# Predictions of a model fitted to DFT for materials that may not exist (not first-principles results)

[ML-r²SCAN] niobium vanadium carbide (NbV2C2) in R-3m, (0001) face: work function = 4.6 eV